Estimated by a model fitted to DFT

| compound | method | remark | interface separation energy [J/m2] |
|---|---|---|---|
| orthorhombic CuSbS2(001) on top of cubic Ar(110) | ML-estimated r²SCAN+rVV10 | - | 0.2 |
| cubic ScPt(110) on top of double perovskite Ca3WO6(010) | ML-estimated r²SCAN+rVV10 | this method failed a lab check: work of separation | 1.9 |
| orthorhombic Ba3P4(100) on top of cubic GeTe(100) | ML-estimated r²SCAN+rVV10 | - | 1 |
| α-Po(100) on top of tetragonal Mn2Au(001) | ML-estimated r²SCAN+rVV10 | - | 2.1 |